Machine-learning estimates, not calculations

{"compound": "NdZn(100)/CsF(100) stack", "method": "surrogate r2SCAN+rVV10", "remark": "this method failed a lab check: work of separation", "work of separation [J m⁻²]": 0.61}
{"compound": "Ru2Si(010)/Nb5Te4(100) stack", "method": "surrogate r2SCAN+rVV10", "work of separation [J m⁻²]": 1.21}
{"compound": "HoMg(110)/FePt(100) stack", "method": "surrogate r2SCAN+rVV10", "work of separation [J m⁻²]": 4.08}
{"compound": "Zr2InN(0001)/CuAl2(110) stack", "method": "surrogate r2SCAN+rVV10", "work of separation [J m⁻²]": 3.45}
{"compound": "MgF2(100)/Si(110) stack", "method": "surrogate r2SCAN+rVV10", "work of separation [J m⁻²]": 0.61}
{"compound": "R-3c LaAlO3(10-14) on F-43m NbRuSb(110)", "method": "surrogate r2SCAN+rVV10", "work of separation [J m⁻²]": 1.44}
{"compound": "InVO4(010)/tetragonal GeO2(100) stack", "method": "surrogate r2SCAN+rVV10", "work of separation [J m⁻²]": 0.77}
{"compound": "Fm-3m Pb(111) on P-3m1 Ge2Sb2Te5(0001)", "method": "surrogate r2SCAN+rVV10", "remark": "this method failed a lab check: work of separation", "work of separation [J m⁻²]": 0.44}
{"compound": "Pb(111)/Sr2NI(0001) stack", "method": "surrogate r2SCAN+rVV10", "remark": "this method failed a lab check: work of separation", "work of separation [J m⁻²]": 0.23}
{"compound": "Fdd2 Y3Ge5(001) on Fm-3m Ca(100)", "method": "surrogate r2SCAN+rVV10", "work of separation [J m⁻²]": 1.92}
{"compound": "NiAl(110)/Lu2Sn2O7(110) stack", "method": "surrogate r2SCAN+rVV10", "remark": "this method failed a lab check: work of separation", "work of separation [J m⁻²]": 1.54}
{"compound": "Hf3Si2(100)/HfO2(010) (Pbca) stack", "method": "surrogate r2SCAN+rVV10", "remark": "this method failed a lab check: work of separation", "work of separation [J m⁻²]": 2.64}
{"compound": "K(110) in contact with zircon-structured ScPO4(100)", "method": "surrogate r2SCAN+rVV10", "remark": "this method failed a lab check: a work of adhesion's change between two substrates", "work of separation [J m⁻²]": 0.67}
{"compound": "CuAu3(100)/Ru2B3(10-12) stack", "method": "surrogate r2SCAN+rVV10", "work of separation [J m⁻²]": 3.6}
{"compound": "Ru(0001)/Cr3C2(100) stack", "method": "surrogate r2SCAN+rVV10", "work of separation [J m⁻²]": 5.36}
{"compound": "Pm-3m Pd3Sn(111) on Im-3m Cr(100)", "method": "surrogate r2SCAN+rVV10", "work of separation [J m⁻²]": 3.12}